Values estimated by a neural network for materials that may not exist (not calculations):

| compound | theory | remark | ΔEf [eV/atom] |
|---|---|---|---|
| amorphous La46Si21Al19Ta14 oxide | ML-r2SCAN meta-GGA | a learned potential made the glass | -3.4 |
| amorphous La76Si24 oxynitride with 40% N | ML-r2SCAN meta-GGA | a learned potential made the glass | -2.5 |
| amorphous Si0.72Y0.28O1.153N0.471 | ML-r2SCAN meta-GGA | a learned potential made the glass | -2.6 |
| amorphous Ge10Se90 | ML-r2SCAN+D3 | a learned potential made the glass | 0.0 |
| amorphous Ge30Si5Se49Te16 | ML-r2SCAN+D3 | a learned potential made the glass | -0.1 |
| amorphous Ge17As32Te45Si6 | ML-r2SCAN+D3 | a learned potential made the glass | 0.1 |
| amorphous 41.8Al2O3-38.3MgO-19.9SiO2 (mol%) | ML-r2SCAN meta-GGA | a learned potential made the glass | -3.0 |
| amorphous Ta0.5Si0.38Sc0.12O1.703N0.324 | ML-r2SCAN meta-GGA | a learned potential made the glass | -2.7 |
| amorphous Si0.87Ta0.13O1.352N0.475 | ML-r2SCAN meta-GGA | a learned potential made the glass | -2.3 |
| amorphous Y0.71Si0.29O0.892N0.502 | ML-r2SCAN meta-GGA | a learned potential made the glass | -2.8 |
| amorphous Si80Al20 oxide | ML-r2SCAN meta-GGA | a learned potential made the glass | -2.9 |
| amorphous Ga6Ge8Te86 | ML-r2SCAN+D3 | a learned potential made the glass | 0.0 |
| amorphous 61.7SiO2-23.5Al2O3-14.8SrO (mol%) | ML-r2SCAN meta-GGA | a learned potential made the glass | -3.1 |
| amorphous 58Al2O3-42Sc2O3 (mol%) | ML-r2SCAN meta-GGA | a learned potential made the glass | -3.3 |
| amorphous Ga0.88Ti0.08La0.04O1.008N0.354 | ML-r2SCAN meta-GGA | a learned potential made the glass | -1.9 |
| amorphous 34.9Al2O3-47.9SiO2-15.1MgO-2.1La2O3 (mol%) | ML-r2SCAN meta-GGA | a learned potential made the glass | -3.0 |
| amorphous 85.1SiO2-10.3Al2O3-4.6Ta2O5 (mol%) | ML-r2SCAN meta-GGA | a learned potential made the glass | -2.9 |
| amorphous 28.6Ga2O3-57.1MgO-14.3Sc2O3 (mol%) | ML-r2SCAN meta-GGA | a learned potential made the glass | -2.7 |
| amorphous Ga23Si6S36Se35 | ML-r2SCAN+D3 | a learned potential made the glass | -0.4 |
| amorphous Si65La22Ta13 oxide | ML-r2SCAN meta-GGA | a learned potential made the glass | -3.1 |
| amorphous Si0.47Ta0.32Y0.21O1.761N0.196 | ML-r2SCAN meta-GGA | a learned potential made the glass | -2.9 |
| amorphous Si69Al24Sc7 oxynitride with 8% N | ML-r2SCAN meta-GGA | a learned potential made the glass | -2.8 |
| amorphous Si96Sr4 oxynitride with 37% N | ML-r2SCAN meta-GGA | a learned potential made the glass | -2.1 |
| amorphous 45.3MgO-38.4SiO2-16.3Al2O3 (mol%) | ML-r2SCAN meta-GGA | a learned potential made the glass | -3.0 |
| amorphous 49.3SiO2-24.7La2O3-17.3SrO-8.7Y2O3 (mol%) | ML-r2SCAN meta-GGA | a learned potential made the glass | -3.4 |
| amorphous As15Sb8Ge3Se64Te10 | ML-r2SCAN+D3 | a learned potential made the glass | 0.0 |
| amorphous 67.5GeO2-19.2Y2O3-13.2Ta2O5 (mol%) | ML-r2SCAN meta-GGA | a learned potential made the glass | -2.7 |
| amorphous Ta81Si19 oxide | ML-r2SCAN meta-GGA | a learned potential made the glass | -2.9 |
| amorphous Si24S18Te7Se51 | ML-r2SCAN+D3 | a learned potential made the glass | -0.3 |
| amorphous Sb27Si4Se66S3 | ML-r2SCAN+D3 | a learned potential made the glass | -0.1 |
| amorphous Si0.4Y0.33Ti0.27O1.598N0.158 | ML-r2SCAN meta-GGA | a learned potential made the glass | -3.1 |
| amorphous 83SiO2-11.7Y2O3-5.3Al2O3 (mol%) | ML-r2SCAN meta-GGA | a learned potential made the glass | -3.1 |